# Machine-learning estimates for materials that may not exist (not calculations)

Calculations on LaYCo2 [P4/mmm] with ML-r²SCAN yield a K0 of 62 GPa.

With ML-RPBE, we obtain for ScMgZn (11-21) [P-62m] a RPBE adsorption energy of C of 1.5 eV.

With ML-HSE, we obtain for BaRu3Au2 [P6/mmm] an estimated band-gap energy of 0.0 eV.

With ML-r²SCAN+rVV10, we obtain for amorphous Ge23In16S47Te14 (remark: a learned potential made the glass) an elastic modulus (E) of 30 GPa.